Approximate values: calculated results with some random noise added.

The approximate PBE0 prediction for the binding energy for (C_{O}-La_{Al})²⁻ formed from C_{O}²⁻ + La_{Al}⁰ (energy cost of separating the pair) of C on O's site next to La on Al's site in α-Al2O3 (R-3c) (remark: C_O–La_Al(-2) has rearranged away from the named sites) is about 0.0 eV.
Estimated conduction band offset ΔE_c (positive if lower in In0.1875Al0.0625Ga0.75As) for an In0.1875Al0.0625Ga0.75As/GaAs heterostructure (substrate: GaAs(001)) (approximate HSE06 + SOC): 0.06 eV.
If approximate DFT-HSE06 is used for the complex formed by a Se-on-As substitution and an As-site vacancy in cubic GaAs (remark: the host may rearrange around Se_As–v_As(0); Se_As–v_As can rearrange into a lower defect), the resulting metastable transition level ε(+/0) measured from the VBM is about 0.26 eV.
Question: For the complex formed by an O-site vacancy and an O-site vacancy in theta-Al2O3, what is the transition level ε(0/−) measured from the VBM in approximate DFT-r2SCAN? Answer: about 4.81 eV.
Within the approximate DFT-r2SCAN approximation, the site energy w.r.t. the main interface site (substitutional, 1st Ge atomic layer) for Mg in place of Ge or Si at the interface of Ge on Si0.25Ge0.75(001) (1.59×10¹⁴ per cm²) (remark: the alloy is an ordered stand-in) takes the value about 0.02 eV.
For Ge migration by the interstitial mechanism in Si (Fd-3m, diamond-cubic, charge +2) (remark: In r2SCAN, at the highest saddle, a mostly empty level lies below the host's valence edge, so the defect may not quite hold this charge there), the migration energy (E_m) for three-dimensional transport expected from approximate DFT-HSE06 is 1.33 eV.
